Approximate values from a learned model for real and hypothetical materials (not simulated directly)

The (101̄0) surface plane of ZnGa₁₂O₁₉ [No. 194] was studied in ML-RPBE, where its energy of hydrogen adsorption with the revised Perdew–Burke–Ernzerhof (RPBE) functional equals -0.40 eV.
Within ML-r2SCAN with HSE06's shift, amorphous Hf50Al30Si20 oxynitride with 37% N (remark: a learned potential made the glass; this method failed a lab check) is found to have an estimated band gap energy by the Tauc method of 3.98 eV.
Within ML-r2SCAN meta-GGA, Pd₃CdZn₂Al₁₂ [No. 44] is found to have an estimated energy band gap of 0.00 eV.
Within ML-r2SCAN meta-GGA, Cs₂PaSCl₅ [No. 107] (temperature: 300) is found to have an isotropic average of the lattice thermal conductivity tensor at 300 K without isotopic disorder (phonon Boltzmann equation, r2SCAN meta-GGA) of 0.39 W/mK.
KGaGe₃ [No. 62] was studied in ML-rev-vdW-DF2, where its estimated energy band gap equals 0.04 eV.
R-3c Ga2O3(10-11) on Pm-3m Ti3AlN(100) was studied in ML-r2SCAN+rVV10 (remark: this method failed a lab check), where its separation work equals 3.12 J m-2.
Within ML-HSE06 hybrid DFT, Ga₂GeAs₂ [No. 44] is found to have an estimated energy band gap of 1.09 eV.
Within ML-HSE06 with spin–orbit coupling, the In₀.₁₈₇₅Al₀.₁₂₅Ga₀.₆₈₇₅As/SiGe (Ge fraction 0.53125) interface grown on Ge(001) (remark: this method failed a lab check) is found to have a conduction-band edge of the second layer above that of the first layer of -0.18 eV.
Within ML-r2SCAN+rVV10, Si-Y-Al-O-N glass (cation ratio Si:Y:Al = 45:31:24, N/(N+O) = 0.32) (remark: a learned potential made the glass) is found to have a Young's modulus E of 129 GPa.
Within ML-r2SCAN+rVV10 with HSE06 band edges, the tetragonal Sr₂TiO₄(001)/monoclinic BiVO₄(010) interface is found to have a valence-band edge of the film above that of the substrate of 0.31 eV.
Mg₂Zn₂Hg₂Te₃S₃ [No. 144] was studied in ML-r2SCAN meta-GGA, where its shear modulus of elasticity equals 19.1 GPa.
Within ML-r2SCAN with HSE06 band edges, Ce on Ca's site in CaPdP2O7 [Imma] (remark: further charges may be stable) is found to have a (+/0) defect level above the top of the valence band of 1.96 eV.
Within ML-r2SCAN meta-GGA, MgZr on top of amorphous ZrO₂, interfacial oxygen 4.5 nm⁻² (remark: a learned potential made the glass; this method failed a lab check) is found to have an effective work function (EWF) of 3.51 eV.
Within ML-r2SCAN+rVV10 with HSE06 band edges, Li(110) on AlF3(01−12) (rhombohedral trifluoride structure) is found to have a Schottky barrier to the conduction band of 2.01 eV.
Te on Se's site in Ag6Zn3Ti3Se4Te8 [Cm] (in the growth that favours it most) was studied in ML-r2SCAN with HSE06 band edges (remark: further charges may be stable), where its defect formation energy at mid-gap equals -0.06 eV.
Cu3Ta on amorphous HfO2 was studied in ML-r2SCAN meta-GGA (remark: a learned potential made the glass; this method failed a lab check), where its effective work function (EWF) equals 3.92 eV.